Neural-network predictions for materials that may not exist:

1. Ga2PdIrLa [No. 129]: ML-r²SCAN luminous transmittance of a 10 nm thick film 28.2 %
2. LaSi6Cu6 [Immm]: ML-r²SCAN luminous transmittance of a 10 nm thick film 17.5 %
3. MoCu2Zr4Y3C5 [No. 187]: ML-r²SCAN luminous transmittance of a 10 nm thick film 32.8 %
4. Hf14Y2C5N4 [No. 12]: ML-r²SCAN luminous transmittance of a 10 nm thick film 35.4 %
5. In2V6CO [No. 225]: ML-r²SCAN luminous transmittance of a 10 nm thick film 20.3 %
6. Al8AuCa3 [No. 160]: ML-r²SCAN luminous transmittance of a 10 nm thick film 20.5 %
7. Zn2RuLa6 [No. 38]: ML-r²SCAN luminous transmittance of a 10 nm thick film 22.0 %
8. InHf4Rh5 [P4/mmm]: ML-r²SCAN luminous transmittance of a 10 nm thick film 40.5 %
9. Ta3HfSi2As2 [No. 156]: ML-r²SCAN luminous transmittance of a 10 nm thick film 24.6 %
10. ordered SrPt2Sn1.5Ge0.5 [No. 115]: ML-r²SCAN luminous transmittance of a 10 nm thick film 38.0 %
11. Ga3Zn3ScY5 [No. 221]: ML-r²SCAN luminous transmittance of a 10 nm thick film 19.8 %
12. SnLa2Cu5 [No. 81]: ML-r²SCAN luminous transmittance of a 10 nm thick film 29.0 %
13. La3Mg4B2Rh4 [No. 174]: ML-r²SCAN luminous transmittance of a 10 nm thick film 23.7 %
14. Sn8InS4 [I4/m]: ML-r2SCAN+rVV10 luminous transmittance of a 10 nm thick film 19.8 %
15. AgOs5Ni4 [No. 123]: ML-r²SCAN luminous transmittance of a 10 nm thick film 12.4 %
16. ZrYBa2N2 [No. 38]: ML-r²SCAN luminous transmittance of a 10 nm thick film 57.7 %
17. Mg3Pt2Sn2 [P63/mmc]: ML-r²SCAN luminous transmittance of a 10 nm thick film 26.0 %
18. Ga2ZnCuSr [No. 119]: ML-r²SCAN luminous transmittance of a 10 nm thick film 30.9 %
19. Sc3RuRh2Ge3 [Amm2]: ML-r²SCAN luminous transmittance of a 10 nm thick film 29.6 %
20. Y3FeSb5Pd7 [No. 63]: ML-r²SCAN luminous transmittance of a 10 nm thick film 31.8 %
21. Pt2SbTe [No. 160]: ML-r²SCAN luminous transmittance of a 10 nm thick film 24.0 %
22. ZnPd4Ca2Si3 [No. 115]: ML-r²SCAN luminous transmittance of a 10 nm thick film 39.5 %
23. GaCu6Mg6 [No. 191]: ML-r²SCAN luminous transmittance of a 10 nm thick film 20.4 %
24. Fe2Li3 [No. 127]: ML-r²SCAN luminous transmittance of a 10 nm thick film 30.4 %